Predictions of a model fitted to DFT (not first-principles results):

Q: What does ML-r²SCAN+rVV10 give for a two-layer CaAsHO3 slab (remark: this method failed a lab check)?
A: The work of separation is 0.297 J/m².

Q: What does ML-r2SCAN give for glassy Fe0.49Cr0.21Zr0.17P0.13 (remark: a learned potential made the glass; the modulus is about 15% above a fully relaxed glass's)?
A: The Young's modulus is 122 GPa.

Task: estimate the ML-r²SCAN+rVV10 result for La6SnP4 (Cmcm, no. 63).
Answer: bulk modulus 64 GPa

Task: estimate the ML-HSE06 result for manganese(II) arsenate (P21/c, no. 14).
Answer: estimated band gap 3.21 eV

Task: estimate the ML-HSE06 result for CaCoAuSn (P-3m1, no. 164).
Answer: estimated band gap 0.00 eV

Task: estimate the ML-r²SCAN with hybrid band edges result for the In0.8Hf0.2O1.6/4H-SiC insulator-semiconductor interface (remark: a learned potential made the glass; this method failed a lab check).
Answer: electron barrier -1.85 eV

Q: What does ML-HSE06 give for NaPb2BiCl8 (P2/m, no. 10)?
A: The estimated band gap is 3.76 eV.

Q: What does ML-r²SCAN+rVV10 with HSE06 band edges give for the PbO(100)/Ag2SO4(011) interface?
A: The valence offset (film less substrate) is 0.40 eV.

Task: estimate the ML-HSE06 + SOC result for the CdS/InAlAs (93.75% In) interface on a (001) InP substrate (remark: this method failed a lab check).
Answer: electron barrier from the first layer into the second -0.16 eV

Q: What does ML-r²SCAN+rVV10 give for Ni3MnSe8 (R-3m)?
A: The formation energy is -0.41 eV/atom.

Task: estimate the ML model of a learned potential result for Sb0.22Te0.78 glass.
Answer: density 6.09 g/cm³

Q: What does ML-r²SCAN with HSE06 band edges give for a Sc5Si3/Si(110) Schottky contact, with segregated B (remark: this method failed a lab check)?
A: The electron barrier is 0.31 eV.

Q: What does ML-r²SCAN with HSE06 band edges give for a Zr2Rh/AlN(10-10) Schottky contact (remark: this method failed a lab check)?
A: The electron barrier is 2.62 eV.

Task: estimate the ML-r2SCAN result for the (100) surface of GdBe3As3 (R-3) (from the bulk band edges).
Answer: ionization energy 4.41 eV

Task: estimate the ML-HSE06 result for O_{As} in SrLaAsSe (R3m, no. 160) (remark: further charges may be stable).
Answer: transition level above valence band (+1/0) 1.32 eV

Task: estimate the ML-r²SCAN with hybrid band edges result for the AlTaO4/InP insulator-semiconductor interface (remark: a learned potential made the glass; this method failed a lab check).
Answer: electron barrier 2.37 eV